Surrogate-model predictions

[ML-r2SCAN+rVV10] Zr2Ni(101)/AgScO2(01-12) (remark: this method failed a lab check: work of separation): work of separation = 2.5 J/m²
[ML-r2SCAN+rVV10] Cu2ZnGeTe4(100)/CaS(100): work of separation = 0.2 J/m²
[ML-r2SCAN+rVV10] Li3PO4(010) with a NiAl(110) overlayer (remark: this method failed a lab check: a work of adhesion's change between two substrates): work of separation = 0.6 J/m²
[ML-r2SCAN+rVV10] NdHg(110)/TiGa3(112): work of separation = 2.1 J/m²
[ML-r2SCAN+rVV10] Sr-terminated SrZrO3(010) with a Fe(110) overlayer (remark: this method failed a lab check: a work of adhesion's change between two substrates): work of separation = 1.4 J/m²
[ML-r2SCAN+rVV10] LiCl(100)/BaNiF6(10-10): work of separation = 0.3 J/m²
[ML-r2SCAN+rVV10] Ca-terminated CaTiO3(010) with a TiAl(101) overlayer (remark: this method failed a lab check: a work of adhesion's change between two substrates): work of separation = 1.1 J/m²
[ML-r2SCAN+rVV10] Fm-3m Pt(111) on R-3 MgTiO3(01-12) (remark: this method failed a lab check: work of separation): work of separation = 1.6 J/m²
[ML-r2SCAN+rVV10] Fm-3m HfB12(100) on P6/mmm NdGa2(0001): work of separation = 3.4 J/m²
[ML-r2SCAN+rVV10] YOF(0001) with an Y(0001) overlayer (remark: this method failed a lab check: a work of adhesion's change between two substrates): work of separation = 0.8 J/m²
[ML-r2SCAN+rVV10] ScRh3(100)/GeS(001) (remark: this method failed a lab check: work of separation): work of separation = 2.5 J/m²
[ML-r2SCAN+rVV10] Ni(100)/Yb3Si5(10-11): work of separation = 3.7 J/m²
[ML-r2SCAN+rVV10] ZrSi2(010)/Pt3Ge2(101): work of separation = 2.9 J/m²
[ML-r2SCAN+rVV10] Pb(110)/GaAs(110) (remark: this method failed a lab check: work of separation): work of separation = 0.7 J/m²
[ML-r2SCAN+rVV10] LaH2(110)/bcc W(110): work of separation = 1.9 J/m²
[ML-r2SCAN+rVV10] Pnma Pt2Ge3(100) on Cmcm Nb2B3(010): work of separation = 4.2 J/m²
[ML-r2SCAN+rVV10] Fm-3m Co2MnSi(111) on P2/c GdTaO4(010) (remark: this method failed a lab check: work of separation): work of separation = 1.6 J/m²
[ML-r2SCAN+rVV10] TaS2(0001)/ThSe(100): work of separation = 2 J/m²
[ML-r2SCAN+rVV10] Ta-terminated Ta2N(10−11) with a Bi(0001) overlayer (remark: this method has passed no lab check, and failed one on pairs that react): work of separation = 2.6 J/m²
[ML-r2SCAN+rVV10] WB2(0001)/NiSi2(111): work of separation = 3.9 J/m²
[ML-r2SCAN+rVV10] YGa2(10-11)/ScF3(110) (remark: this method failed a lab check: work of separation): work of separation = 1.1 J/m²
[ML-r2SCAN+rVV10] Fm-3m HfC(100) on Fm-3m SrTe(100) (remark: this method failed a lab check: work of separation): work of separation = 0.6 J/m²
[ML-r2SCAN+rVV10] Ir2P(110)/bcc W(100): work of separation = 5.2 J/m²
[ML-r2SCAN+rVV10] CuAu(101) on Ti2N(110) (anti-rutile structure) (remark: this method has passed no lab check, and failed one on pairs that react): work of separation = 3.1 J/m²
[ML-r2SCAN+rVV10] Y2Si2O7(111) with a Co(0001) overlayer (remark: this method failed a lab check: a work of adhesion's change between two substrates): work of separation = 0.9 J/m²
[ML-r2SCAN+rVV10] Ta2N(10-10)/SrO(100) (remark: this method failed a lab check: work of separation): work of separation = 2.8 J/m²
[ML-r2SCAN+rVV10] YPd3(111)/Ba2MgWO6(111) (remark: this method failed a lab check: work of separation): work of separation = 2.2 J/m²
[ML-r2SCAN+rVV10] Ge2Sb2Te5(0001)/BiI3(01-12): work of separation = 0.2 J/m²
[ML-r2SCAN+rVV10] Bi4Se3(0001)/Nb(110): work of separation = 2.9 J/m²
[ML-r2SCAN+rVV10] I4/mmm MoSi2(001) on Pm-3m TaIr3(100): work of separation = 5.3 J/m²
[ML-r2SCAN+rVV10] Ba2MgWO6(111)/BiO2(100): work of separation = 1.5 J/m²
[ML-r2SCAN+rVV10] Pm-3n Mo3Ge(111) on Pmmn Ag3Sn(100): work of separation = 2.8 J/m²